Properties predicted by machine learning for materials that may not exist (not calculations).

| compound | space group | functional | plasma frequency [eV] |
|---|---|---|---|
| NaIn₄ | I4/mmm, tetragonal | ML-r²SCAN | 5.39 |